Machine-learning estimates, not calculations

* monoclinic Ti8Se3(001) on cubic GaP(110): ML-predicted r2SCAN+rVV10 (remark: this method failed a lab check: work of separation) work of interfacial separation 2.1 J/m^2
* trigonal BaMg2Bi2(0001) on rhombohedral CaCO3(10-14): ML-predicted r2SCAN+rVV10 work of interfacial separation 0.96 J/m^2